Output of a DFT surrogate for real and hypothetical materials (not calculations).

We ran ML-r2SCAN+rVV10 with HSE06 band edges on Vac_Al in SiCdAlTe3 in No. 8 (in the growth that favours it most) (remark: further charges may be stable) and found that its ΔE_f(q = 0) with the Fermi energy at the VBM is 1.70 eV.

When Vac_Te in Gd2TeO6 in No. 150 (in the growth that favours it most) is calculated with ML-r2SCAN with HSE06 band edges (remark: further charges may be stable), the ΔE_f(q = 0) with the Fermi energy at the VBM is 8.54 eV.

We ran ML-r2SCAN with HSE06 band edges on Si on B's site in Mg8B5N10I in Imma (in the growth that favours it most) (remark: further charges may be stable) and found that its ΔE_f(q = 0) with the Fermi energy at the VBM is 3.04 eV.

We ran ML-r2SCAN+rVV10 with HSE06 band edges on W_Se in Zn3TeSe2 in No. 9 (in the growth that favours it most) (remark: further charges may be stable) and found that its ΔE_f(q = 0) with the Fermi energy at the VBM is 3.82 eV.